Output of a DFT surrogate for real and hypothetical materials (not calculations)

Crystal & Space group & Case & Functional & Remark & Result \\
\hline
Pt2ZrGa & P63/mmc & (10-12) surface & ML-DFT (r2SCAN) & - & vacuum work function 4.2 eV \\
Ni12AlGe3(103) surface & P4/mmm & - & ML-DFT (r2SCAN) & - & vacuum work function 4.7 eV \\
a-As50Se13S37 & - & - & ML-r²SCAN+rVV10 & a learned potential made the glass & energy of formation ΔE_f 0.0 eV per atom \\
Mg4HfW2O12 & R-3 & - & ML-DFT (r2SCAN) & - & G 92 GPa \\
amorphous Al91Sc9 oxynitride with 27% N & - & - & ML-DFT (r2SCAN) & a learned potential made the glass & per-atom formation energy -2.6 eV per atom \\
Ca2P2O7 & P21 & - & ML-r²SCAN, quasi-harmonic to first order & - & average linear CTE at 300 K (r2SCAN) 12 ppm/K \\
BaAuGe3 & I4mm & - & ML-DFT (r2SCAN) & - & ħω_p 4.9 eV \\
In2SbAs3(100) surface & I422 & - & ML-r²SCAN+rVV10 & - & vacuum work function 4.7 eV \\